Machine-learning estimates, not calculations

compound & theory & remark & work of separation [J/m²] \\
\hline
Pm-3m Ni3Ge(111) on Fm-3m GeTe(111) & ML-r2SCAN+rVV10 & this method failed a lab check: work of separation & 1.55 \\
MnSb(101̄1) [P6₃/mmc]/CrB(010) [Cmcm] stack & ML-r2SCAN+rVV10 & - & 3.4 \\
Sr₄As₂O(001) [I4/mmm]/NaF(100) [Fm3̄m] stack & ML-r2SCAN+rVV10 & - & 0.45 \\
Ni(001) on CoSi(001) (FeSi structure) & ML-r2SCAN+rVV10 & this method has passed no lab check, and failed one on pairs that react & 4.12 \\
PrH₂(111) [Fm3̄m]/ScPO₄(100) [I4₁/amd] stack & ML-r2SCAN+rVV10 & this method failed a lab check: work of separation & 0.95 \\
Be(101̄0) [P6₃/mmc]/AlN(112̄0) [P6₃mc] stack & ML-r2SCAN+rVV10 & this method failed a lab check: work of separation & 2.11 \\
Pm-3m ScAl3(110) on P42/nmc ZrO2(100) & ML-r2SCAN+rVV10 & this method failed a lab check: work of separation & 1.59 \\
Mo-terminated cubic perovskite-type SrMoO₃(001) covered by La(111) & ML-r2SCAN+rVV10 & this method has passed no lab check, and failed one on pairs that react & 2.63 \\
ScAl₃(100) [Pm3̄m]/Nb₄N₅(100) [I4/m] stack & ML-r2SCAN+rVV10 & - & 2.56 \\
TiC(100) [Fm3̄m]/ZrRh₃(100) [Pm3̄m] stack & ML-r2SCAN+rVV10 & - & 3.53 \\
CoB(210) [Pnma]/YSi₂(001) [I4₁/amd] stack & ML-r2SCAN+rVV10 & - & 3.1 \\
Ti(0001) on Hf-ended SrHfO3(101) (orthorhombic perovskite structure) & ML-r2SCAN+rVV10 & this method failed a lab check: a work of adhesion's change between two substrates & 2.19 \\